Estimates, from a fitted model

# ML-estimated atomic volume [Å³]; ML-estimated bulk modulus [GPa]; ML-estimated formation enthalpy [eV/atom]
Rb3DyBr6 39.5 13 -2.11
Zn6PIr2F25 12.41 46 -2.34
BaTa2Co2O8 12.43 120 -2.63
Co3C10IO9 18.02 19 -0.64
Bi3Ge3Br2 29.8 29 -0.28
CsYP2H4O9 12.98 32 -2.32
KTiF4 14.83 47 -3.53
K2AgVF6 15.34 51 -2.80
K3B2V3H2O13 13.38 32 -2.29
Rb4Si2As4PtS14 26.4 19 -0.75
CsNa2(SH)3 [P21/m] 21.6 14 -0.85
YbC3H8SCl6 16.26 13 -0.77
KCrH4C2BrO6 12.87 22 -1.35
(PH4)2CaF4 10.78 18 -1.34
ZnB2F8 11.78 20 -2.96
Rb2LiLaAl2O6 14.95 77 -2.99
CsCdSb2Se2Br5 33.0 16 -0.87
Ce4Ga5O2 [Cmmm] 20.4 90 -1.52
Co(BaF4)F 14.21 42 -3.06
Na3C2P2O2 17.44 24 -0.88
CsCdCO3F 16.01 58 -1.94
Al4Pd3 [C2/m] 15.50 140 -0.82
NiNbGe 14.18 180 -0.52
TeAsCl9 28.8 10 -0.63